Machine-learning estimates, not calculations

Y2C3(110) deposited on SrP(10-10) by ML-predicted r2SCAN+rVV10 (remark: this method failed a lab check: work of separation) -> ideal work of separation (W_sep) 1.72 J/m2
WC(11-20) deposited on Nb3B4(001) by ML-predicted r2SCAN+rVV10 -> ideal work of separation (W_sep) 4.4 J/m2
CsBr(100) deposited on InP(110) by ML-predicted r2SCAN+rVV10 -> ideal work of separation (W_sep) 0.45 J/m2
Fm-3m Co(100) on Pm-3m HfRu(100) by ML-predicted r2SCAN+rVV10 -> ideal work of separation (W_sep) 4.55 J/m2
TaNi3(001) deposited on SmRh(111) by ML-predicted r2SCAN+rVV10 -> ideal work of separation (W_sep) 3.76 J/m2
I-4 Ni3P(110) on P63/mmc Na3P(0001) by ML-predicted r2SCAN+rVV10 (remark: this method failed a lab check: work of separation) -> ideal work of separation (W_sep) 0.99 J/m2
Cu6Sn5(001) deposited on Th(100) by ML-predicted r2SCAN+rVV10 -> ideal work of separation (W_sep) 2.61 J/m2
Bi(0001) deposited on SrPd5(0001) by ML-predicted r2SCAN+rVV10 -> ideal work of separation (W_sep) 2.25 J/m2
Nb3Ge(111) deposited on PtCoO2(0001) by ML-predicted r2SCAN+rVV10 -> ideal work of separation (W_sep) 5.96 J/m2
Ga2O3(0001) (corundum type)/Pt(111) interface by ML-predicted r2SCAN+rVV10 (remark: this method failed a lab check: a work of adhesion's change between two substrates) -> separation work 1.23 J/m2
NdTe(100) deposited on TiTc(110) by ML-predicted r2SCAN+rVV10 -> ideal work of separation (W_sep) 2.41 J/m2
Be(0001) deposited on RbYS2(10-14) by ML-predicted r2SCAN+rVV10 (remark: this method failed a lab check: work of separation) -> ideal work of separation (W_sep) 0.6 J/m2
SrHCl(001) deposited on hexagonal CdS(10-10) by ML-predicted r2SCAN+rVV10 -> ideal work of separation (W_sep) 0.35 J/m2
Cu(111) deposited on TiAl(001) by ML-predicted r2SCAN+rVV10 -> ideal work of separation (W_sep) 4.06 J/m2
Ag3Sn(100) deposited on Cu(110) by ML-predicted r2SCAN+rVV10 -> ideal work of separation (W_sep) 2.43 J/m2
Bi2OS2(001) deposited on RbO(013) by ML-predicted r2SCAN+rVV10 -> ideal work of separation (W_sep) 0.22 J/m2